Learned estimates of DFT results for materials that may not exist (not simulated directly).

Q: What does an ML model of a dielectric-dependent hybrid with spin–orbit coupling give for Ca0.5Pb0.5HfO3/Ba0.5Sr0.5Hf0.25Sn0.75O3 on SrZrO3(001) (remark: this method failed a lab check)?
A: The E_c(Ba0.5Sr0.5Hf0.25Sn0.75O3) - E_c(Ca0.5Pb0.5HfO3) is -1.11 eV.

Q: What does an ML model of a dielectric-dependent hybrid with spin–orbit coupling give for the KTaO3/LaScO3 interface, pseudomorphic on SrTiO3(001) (remark: this method failed a lab check)?
A: The E_c(LaScO3) - E_c(KTaO3) is 2.69 eV.